LaZn₃P₃ (lanthanum zinc phosphide) [R-3], substitutional Mg impurity at the La site (Mg_La) / ML-DFT-HSE06 (remark: further charges may be stable) / transition level ε(0/-1) measured from the VBM 0.00 eV
ordered Zr₀.₁₂₅Ti₀.₈₇₅Rh [Fm-3m], (100) slab / ML-DFT-r2SCAN / H adsorption energy (r2SCAN) -0.78 eV
Pb₃SiO₈ [P3₂21], (01-11) slab / ML-DFT-r2SCAN / E_vac − E_VBM 7.37 eV
Zr₂GaN (zirconium gallium nitride) [R-3m] / ML-DFT-r2SCAN / ΔHf -1.22 eV per atom
ordered CuAlTe₀.₅S₁.₅ [C2], substitutional P impurity at the Te site (P_Te) / ML-r²SCAN with HSE06 band edges (remark: further charges may be stable) / transition level ε(0/-1) measured from the VBM 0.61 eV
amorphous 49.1TiO₂·19.8Al₂O₃·31.1CaO / ML-r²SCAN+rVV10 (remark: a learned potential made the glass) / elastic modulus 105 GPa
lutetium orthoniobate [P2/c], substitutional F impurity at the O site (F_O) / ML-r²SCAN with HSE06 band edges (remark: further charges may be stable) / transition level ε(+1/0) measured from the VBM 3.97 eV
Ra3SrNb2O9 [P-3m1], Sr and Nb on each other's sites, charge: 0 / ML-DFT-r2SCAN / defect formation energy E_form of a closely spaced antisite pair 2.89 eV
NbLaSi (niobium lanthanum silicide) [Pnma] / ML-DFT-r2SCAN / room-temperature resistivity 137 uOhm cm
RhCuGa₂ intermetallic [Cmme] / ML-DFT-r2SCAN (remark: without LO-TO splitting) / ω_max(Γ) 280 1/cm
GaNiO₃ (gallium nickel oxide) [P2₁/c], (11-3) slab / ML-DFT-r2SCAN / work function 6.41 eV
TiFe/α-Ga₂O₃(0001) / ML-DFT-r2SCAN / interface energy -2.11 J/m2
beryllium [P6₃/mmc], dilute Ba dopant / ML-DFT-r2SCAN / solution enthalpy referenced to the pure solute element 6.63 eV
Ba3SnTe4Se8 [R-3] / ML-r²SCAN+rVV10 / Tr(κL)/3 of the isotopically pure material at room temperature (BTE, r2SCAN functional) 0.41 W/(m·K)
monolayer PdSe2 on TaC(100) / ML-r²SCAN+rVV10 with HSE06 band edges (remark: this method failed a lab check) / n-type SBH 0.77 eV
TaN-terminated ε-TaN-type TaN(11−21) covered by Mo(110) / ML-r²SCAN+rVV10 (remark: this method failed a lab check) / work of separation (WoS) 3.89 J/m2
InNb₆Te₈ (indium niobium telluride) [P-6], (11-20) slab / ML-r²SCAN+rVV10 / specific surface energy 0.85 J/m2
SrMn3V2N5 [C2/m] / ML-DFT-r2SCAN / shear modulus 67 GPa
amorphous Al87Ta13 oxide / ML-r²SCAN+rVV10 (remark: a learned potential made the glass) / elastic modulus 154 GPa
Zr₂Cu/AlGaAs₂(001) / ML-DFT-r2SCAN / interface energy -0.59 J/m2
Y₃MgIn₂ intermetallic [Cmmm] / ML-DFT-r2SCAN / plasma frequency ωp 2.68 eV
SrVTaO6 [P-31c] / ML-DFT-HSE06 / predicted band gap 3.63 eV
YF₃(010) [Pnma] on SrTiO₃(110) [Pm-3m] / ML-r²SCAN+rVV10 with HSE06 band edges / Ev(film) - Ev(substrate) -3.23 eV
LuY₂Na₆Sb₃Te₁₂ [R3m] / ML-r²SCAN+rVV10 / shear modulus 20.7 GPa